Machine-learning estimates, not calculations

film of Pd3S(110) [Cmcm] on Re(0001) [P6_3/mmc] by ML-estimated r2SCAN+rVV10 -> interfacial work of separation 3.5 J/m^2
film of RbErS2(10-14) [R-3m] on RbTmO2(10-14) [R-3m] by ML-estimated r2SCAN+rVV10 -> interfacial work of separation 0.7 J/m^2
Sr(111)/Ta2C(01−12) interface by ML-estimated r2SCAN+rVV10 (remark: this method has passed no lab check, and failed one on pairs that react) -> interfacial work of separation 2 J/m^2
Ca(111) on Sr-ended SrHfO3(010) (orthorhombic perovskite structure) by ML-estimated r2SCAN+rVV10 (remark: this method failed a lab check: a work of adhesion's change between two substrates) -> interfacial work of separation 1 J/m^2
film of HfGe2(010) [Cmcm] on Ti(10-11) [P6_3/mmc] by ML-estimated r2SCAN+rVV10 -> interfacial work of separation 4.4 J/m^2
Cr(110)/Ta2Si(112) interface by ML-estimated r2SCAN+rVV10 (remark: this method has passed no lab check, and failed one on pairs that react) -> interfacial work of separation 4.1 J/m^2
Im-3m V(111) on Pm-3m Ni3Si(111) by ML-estimated r2SCAN+rVV10 -> interfacial work of separation 4.3 J/m^2
film of YScO3(100) [Pnma] on YTaO4(001) [P2/c] by ML-estimated r2SCAN+rVV10 -> interfacial work of separation 2 J/m^2
film of Ni3C(11-23) [R-3c] on ThNi2(0001) [P6/mmm] by ML-estimated r2SCAN+rVV10 -> interfacial work of separation 4.3 J/m^2
Ce(111)/Al2SiO5(001) interface by ML-estimated r2SCAN+rVV10 (remark: this method failed a lab check: a work of adhesion's change between two substrates) -> interfacial work of separation 2 J/m^2
film of HfW2(111) [Fd-3m] on Si2CN4(100) [Aea2] by ML-estimated r2SCAN+rVV10 (remark: this method failed a lab check: work of separation) -> interfacial work of separation 2.8 J/m^2
film of ScTe(10-10) [P6_3/mmc] on CaZn2P2(0001) [P-3m1] by ML-estimated r2SCAN+rVV10 (remark: this method failed a lab check: work of separation) -> interfacial work of separation 0.3 J/m^2
film of Ta2B(001) [I4/mcm] on PtP2(100) [Pa-3] by ML-estimated r2SCAN+rVV10 (remark: this method failed a lab check: work of separation) -> interfacial work of separation 4.2 J/m^2
Li(110) on Ga2O3(11−20) (corundum structure) by ML-estimated r2SCAN+rVV10 (remark: this method failed a lab check: a work of adhesion's change between two substrates) -> interfacial work of separation 2.5 J/m^2
Pnma PdGe(011) on P-3m1 Ho2O2Se(01-11) by ML-estimated r2SCAN+rVV10 (remark: this method failed a lab check: work of separation) -> interfacial work of separation 0.9 J/m^2
P6/mmm LaGa2(10-12) on I4/mmm ZrH2(101) by ML-estimated r2SCAN+rVV10 -> interfacial work of separation 1.7 J/m^2
In(101)/MoSi2(101) interface by ML-estimated r2SCAN+rVV10 (remark: this method has passed no lab check, and failed one on pairs that react) -> interfacial work of separation 1.7 J/m^2
film of LuS(100) [Fm-3m] on BaO2(001) [I4/mmm] by ML-estimated r2SCAN+rVV10 (remark: this method failed a lab check: work of separation) -> interfacial work of separation 4.3 J/m^2
film of Lu2WO6(001) [P2/c] on BiAlO3(11-20) [R3c] by ML-estimated r2SCAN+rVV10 -> interfacial work of separation 2.6 J/m^2
film of Fe3C(010) [Pnma] on TiTe2(0001) [P-3m1] by ML-estimated r2SCAN+rVV10 -> interfacial work of separation 1.6 J/m^2
film of B13C2(01-12) [R-3m] on Si3Ge(112) [P-4m2] [diamond structure (110)] by ML-estimated r2SCAN+rVV10 (remark: this method failed a lab check: work of separation) -> interfacial work of separation 3.1 J/m^2
film of Y2C(0001) [R-3m] on ZrS3(001) [P2_1/m] by ML-estimated r2SCAN+rVV10 (remark: this method failed a lab check: work of separation) -> interfacial work of separation 2.9 J/m^2
film of LaTaO4(100) [P2_1/c] on NaScO2(0001) [R-3m] by ML-estimated r2SCAN+rVV10 -> interfacial work of separation 1.3 J/m^2
film of ZrB2(0001) [P6/mmm] on LaZn(110) [Pm-3m] by ML-estimated r2SCAN+rVV10 -> interfacial work of separation 3.9 J/m^2
film of ThRh3(110) [Pm-3m] on CuAlO2(01-12) [R-3m] by ML-estimated r2SCAN+rVV10 (remark: this method failed a lab check: work of separation) -> interfacial work of separation 1.8 J/m^2
film of ThSe(100) [Fm-3m] on BiF3(010) [Pnma] by ML-estimated r2SCAN+rVV10 (remark: this method failed a lab check: work of separation) -> interfacial work of separation 1.4 J/m^2
film of YSi2(10-11) [P6/mmm] on TlF(100) [Pbcm] by ML-estimated r2SCAN+rVV10 (remark: this method failed a lab check: work of separation) -> interfacial work of separation 0.4 J/m^2
Pm-3m SrTl(110) on Pnma GeSe(100) by ML-estimated r2SCAN+rVV10 (remark: this method failed a lab check: work of separation) -> interfacial work of separation 0.8 J/m^2
Pm-3m TbHg(111) on Pm-3m LaSn3(111) by ML-estimated r2SCAN+rVV10 -> interfacial work of separation 1.8 J/m^2
film of Ir3Si(101) [I4/mcm] on ZrMo2(111) [Fd-3m] by ML-estimated r2SCAN+rVV10 -> interfacial work of separation 6 J/m^2
Fm-3m Au(111) on I4/mmm TiGa3(001) by ML-estimated r2SCAN+rVV10 -> interfacial work of separation 2.8 J/m^2
P-3m1 SrZn2P2(0001) on R-3m Sr3P2O8(0001) by ML-estimated r2SCAN+rVV10 -> interfacial work of separation 0.5 J/m^2